README: all listed values are machine-learned estimates of what the stated method would give and should not be cited as calculations or measurements. Some random noise has been added.

For the O interstitial and the Fe-on-Si substitution in adjacent positions in the silicon lattice, the binding energy (energy released when two neutral defects form a neutral pair) expected from ML-HSE06 is 0.7 eV.
For Pd(111) bonded to IrO2(101) (rutile structure) with 4.1e14 H atoms per square centimetre in between (remark: not checked against measurements), we find the ML-r2SCAN relaxed work of separation (cost per unit area of detaching the film, with the impurity on the more favourable face) to be 1.45 J/m².
For the F-on-Ge substitution directly beside Ba at a site normally held by Ge in SiGe, we find the ML-HSE06 binding energy (neutral pair relative to its separate neutral parts, positive if bound) to be 3.07 eV.
If ML-r2SCAN is used for Zn at a site normally held by Si located at the Si(001)/Ga boundary (remark: an idealized interface), the resulting interface segregation energy (lowest-energy interface site minus semiconductor bulk site) is -1.2 eV.
ML-HSE06 puts the neutral binding energy (referenced to the two isolated neutral defects, positive if pairing is favoured) for the Zr interstitial as a nearest neighbour of the Ru_i defect in Ge at 1.91 eV.
The value we adopt for the ML-r2SCAN segregation energy (negative when the best interface site is more stable than a site inside the semiconductor) of the S-on-Si substitution at the interface of Pb on Si(110) (remark: an idealized interface) is about -2.6 eV.
The ML-HSE06 value of the neutral-pair binding energy (positive when the pair is more stable than its separate neutral parts) for a defect pair in SiGe, ordered as zinc blende (the real alloy is random) with Pd occupying one Si site next to As substituting for Ge is 1.98 eV.
The table lists the ML-r2SCAN relaxed film-substrate work of separation for Al(111) on tetragonal zirconia-type HfO2(101) with 8.9e14 N atoms per square centimetre between them (remark: not checked against measurements) as about 2.52 J/m².
For a complex of one vacancy and three Sn and one S on adjoining lattice sites in germanium, ML-HSE06 gives the total binding energy (fully separated minus clustered, neutral charge states throughout) as about 3.68 eV.
